Estimates, from a fitted model

Each compound, then its ML-estimated Debye temperature [K]
LaGe9Si4 (I4/mcm): 340
LuC<sub>2</sub>SN<sub>3</sub>: 270
Nd3BIn: 210
Ce<sub>2</sub>InPd<sub>2</sub>: 200
YPdS: 260
Li<sub>6</sub>MnS<sub>4</sub>: 450
Er0.1Y0.9Pd2Pb: 190
BaIr2Zr2: 190
LiLu(WO<sub>4</sub>)<sub>2</sub>: 330
AlAgAs₂: 260
Tl<sub>5</sub>Te<sub>2</sub>Sb<sub>4</sub>: 120
LaO<sub>2</sub>: 410
Nb<sub>4</sub>Si: 360
Mn2.15Ir3Hg2B2: 250
hexagonal MnRuSb (P-62m): 280
Lu<sub>0.57</sub>Ta<sub>0.43</sub>: 200